Formula & Theory & Remark & Work of separation [J/m²] \\
\hline
film of Mo₂B (001) on BAs (111)A, coincidence cell 2 & ML-r2SCAN+rVV10 & this method failed a lab check & 3.91 \\
Fm-3m Ir(111) on P63mc GaN(10-10) & ML-r2SCAN+rVV10 & this method failed a lab check & 2.57 \\
Pnma YCuS2(100) on Fm-3m PbS(110), fit 2 & ML-r2SCAN+rVV10 & this method failed a lab check & 0.57 \\
film of Ru (101̄0) on CaMg₂Bi₂ (0001) & ML-r2SCAN+rVV10 & this method failed a lab check & 2.45 \\
film of WSe₂ (0001) on AgScO₂ (011̄2) & ML-r2SCAN+rVV10 & this method failed a lab check & 0.46 \\
film of BaBiO₃ (111) on Ba₂MgWO₆ (100), coincidence cell 3 & ML-r2SCAN+rVV10 & this method failed a lab check & 1.66 \\
film of Pt (111) on LiPd (101̄0) & ML-r2SCAN+rVV10 & this method failed a lab check & 3.74 \\
film of YSb (100) on YGe (010) & ML-r2SCAN+rVV10 & this method failed a lab check & 1.31 \\